Rough figures, taken from calculations and perturbed at random

At the approximate hybrid DFT (HSE06) level, a complex of a substitutional S impurity at the O site and a substitutional Ba impurity at the Hf site (S_{O}–Ba_{Hf}) in monoclinic HfO₂ (remark: the host may rearrange around Ba_Hf(0)) shows a binding energy ((Ba_{Hf}–S_{O})²⁺ formed from Ba_{Hf}⁰ + S_{O}²⁺, energy released on pairing) of 3.37 eV.
At the approximate hybrid DFT (HSE06) level, a complex of interstitial Li and a substitutional Zn atom (Liᵢ–Zn_{Si}) in Si shows a binding energy (neutral pair from neutral constituents, energy released on pairing) of 1.35 eV.
At the approximate hybrid DFT (HSE06) level, a complex of a substitutional P impurity at the N site and a substitutional Mn impurity at the Ga site (P_{N}–Mn_{Ga}) in GaN shows a binding energy (neutral pair from neutral constituents, energy released on pairing) of 0.55 eV.
According to approximate hybrid DFT (HSE06), a complex of a substitutional S impurity at the C site and a substitutional P impurity at the C site (S_{C}–P_{C}) in 4H-SiC in No. 186 has a binding energy ((P_{C}–S_{C})¹⁺ formed from P_{C}¹⁺ + S_{C}⁰, energy released on pairing) of 0.13 eV.